Machine-learning estimates, not calculations

PtGe$_{2}$(010) (Pnnm) on a Ba$_{2}$CaWO$_{6}$(110) (I4/m) substrate was studied in estimated r2SCAN+rVV10 (remark: this method failed a lab check: work of separation), where its work of separation per unit area equals 1.4 J/m2. Within estimated r2SCAN+rVV10, YPd$_{3}$(110) (Pm$\bar{3}$m) on a Ta$_{2}$Ni(110) (I4/mcm) substrate is found to have a work of separation per unit area of 4.7 J/m2. Mo$_{3}$B$_{2}$(201) (P4/mbm) on a RuO$_{2}$(100) (P4$_{2}$/mnm) substrate was studied in estimated r2SCAN+rVV10, where its work of separation per unit area equals 4 J/m2. Within estimated r2SCAN+rVV10, Co$_{2}$Al$_{9}$(001) (P2$_{1}$/c) on a TiNiSn(110) (F$\bar{4}$3m) substrate (remark: this method failed a lab check: work of separation) is found to have a work of separation per unit area of 3.1 J/m2. Within estimated r2SCAN+rVV10, Ta$_{2}$Ni(110) (I4/mcm) on a LaP(100) (Fm$\bar{3}$m) substrate (remark: this method failed a lab check: work of separation) is found to have a work of separation per unit area of 2.9 J/m2. Within estimated r2SCAN+rVV10, Sr$_{2}$PdO$_{3}$(001) (Immm) on a NaYS$_{2}$(0001) (R$\bar{3}$m) substrate is found to have a work of separation per unit area of 0.8 J/m2. P6/mmm YCu5(0001) on Pnma Ni3B(010) was studied in estimated r2SCAN+rVV10, where its work of separation per unit area equals 4.4 J/m2. Within estimated r2SCAN+rVV10, ScAs(100) (Fm$\bar{3}$m) on a Nb(110) (Im$\bar{3}$m) substrate is found to have a work of separation per unit area of 3 J/m2. RuAl(110) on Ta-ended Ta2N(10−11) (ε-Fe2N structure) was studied in estimated r2SCAN+rVV10 (remark: this method has passed no lab check, and failed one on pairs that react), where its interface separation energy equals 4.6 J/m2. NbPd$_{3}$(112) (I4/mmm) on a Hf$_{3}$AlN(001) (Cmcm) substrate was studied in estimated r2SCAN+rVV10, where its work of separation per unit area equals 3.8 J/m2. Fm-3m SrF2(110) on P-4m2 Si3Ge(110) [diamond structure (100)] was studied in estimated r2SCAN+rVV10, where its work of separation per unit area equals 0.7 J/m2. Pm-3m MgAg(100) on P4/nmm HfSiS(001) was studied in estimated r2SCAN+rVV10, where its work of separation per unit area equals 1 J/m2. Within estimated r2SCAN+rVV10, Fm-3m Cu(110) on I-43d Bi4Si3O12(110) (remark: this method failed a lab check: work of separation) is found to have a work of separation per unit area of 1.1 J/m2. Within estimated r2SCAN+rVV10, Ca$_{4}$Bi$_{2}$O(001) (I4/mmm) on a RuGe(100) (P2$_{1}$3) substrate is found to have a work of separation per unit area of 1.8 J/m2. Rh$_{2}$O$_{3}$(100) (Pbcn) on a ScAlN$_{2}$(010) (Pmc2$_{1}$) [wurtzite (10-10)] substrate was studied in estimated r2SCAN+rVV10, where its work of separation per unit area equals 2.8 J/m2. the interface between Ca(111) and WSi$_{2}$(101) was studied in estimated r2SCAN+rVV10 (remark: this method has passed no lab check, and failed one on pairs that react), where its interface separation energy equals 2.5 J/m2. W(111) (Im$\bar{3}$m) on a Ba$_{2}$NF(01$\bar{1}$2) (R$\bar{3}$m) substrate was studied in estimated r2SCAN+rVV10 (remark: this method failed a lab check: work of separation), where its work of separation per unit area equals 1.7 J/m2. Within estimated r2SCAN+rVV10, ZrNi$_{3}$(10$\bar{1}$0) (P6$_{3}$/mmc) on a RbI(100) (Fm$\bar{3}$m) substrate (remark: this method failed a lab check: work of separation) is found to have a work of separation per unit area of 0.7 J/m2. Within estimated r2SCAN+rVV10, Ta$_{2}$GaC(0001) (P6$_{3}$/mmc) on a ScRh$_{3}$(110) (Pm$\bar{3}$m) substrate is found to have a work of separation per unit area of 5.7 J/m2. Within estimated r2SCAN+rVV10, Pna21 ZnSiN2(010) on I4/mmm Ba4As2O(001) is found to have a work of separation per unit area of 1.6 J/m2. GaSb(111)A (F$\bar{4}$3m) on a RbSmSe$_{2}$(0001) (R$\bar{3}$m) substrate was studied in estimated r2SCAN+rVV10, where its work of separation per unit area equals 0.3 J/m2. TaN(11$\bar{2}$0) (P$\bar{6}$2m) on a CoGa$_{3}$(001) (P4$_{2}$/mnm) substrate was studied in estimated r2SCAN+rVV10, where its work of separation per unit area equals 2.4 J/m2. Within estimated r2SCAN+rVV10, Na(111) (Im$\bar{3}$m) on a Sr$_{3}$SnO(100) (Pm$\bar{3}$m) substrate is found to have a work of separation per unit area of 0.8 J/m2. Within estimated r2SCAN+rVV10, Hf$_{5}$Si$_{3}$(10$\bar{1}$0) (P6$_{3}$/mcm) on a Pt$_{3}$Si(10$\bar{1}$) (C2/m) substrate is found to have a work of separation per unit area of 5.1 J/m2.